Neural-network predictions for possibly hypothetical materials (not first-principles results).

- monolayer SnO/Zn (10-10): ML-r2SCAN+rVV10 unrelaxed work of separation 0.36 J/m²
- orthorhombic Ca2Ta2Ni3B12 in Immm: ML-DFT-r2SCAN phonon-limited resistivity at 300 K 24.3 μΩ cm
- monoclinic Sr6Cr2RuO12 in C2/m: ML-DFT-r2SCAN energy of formation -2.71 eV/atom
- Pt alloyed with Ca (T = 600 K): ML-DFT-r2SCAN free energy of segregation to grain boundaries -0.81 eV
- monoclinic B2O3 in Cc: ML-DD-RSH-CAM with spin-orbit coupling estimated band gap 11.26 eV
- tetragonal CuGaGe2P4 in I-4: ML-DFT-HSE06 estimated band gap 1.39 eV
- AgCd2GaS4 (100) [Pmn21] grown on SrZrO3 (001) [Pnma]: ML-r2SCAN+rVV10 with HSE06 band edges valence offset (film less substrate) 1.61 eV
- a-Ti26.3Ta5.3Ba1.3O67.1: ML-r2SCAN+rVV10 (remark: a learned potential made the glass) Young's modulus 112 GPa
- amorphous gallium-germanium-tellurium-sulfur (32 at.% Ga, 15 at.% Ge, 44 at.% Te and 9 at.% S): ML-DFT-HSE06 (remark: a learned potential made the glass) estimated gap without tail states 1.75 eV
- (001) tetragonal VAuF surface in P4/nmm: ML-DFT-r2SCAN work function 4.92 eV
- SrH2F4 in Fdd2: ML-DFT-r2SCAN bulk modulus 44.0 GPa
- Ni(111) on NbB(111) (CrB structure): ML-r2SCAN+rVV10 (remark: this method failed a lab check) work of separation 4.63 J/m²